# Neural-network predictions for known or invented materials (not simulated directly)

- Pt₈ZnSb₂ [Immm]: ML-r2SCAN meta-GGA imaginary part of the relative permittivity at 633 nm 25.9
- AuCrF6 [R-3]: ML-r2SCAN+U mn* parallel to the (001) plane 8.8 m₀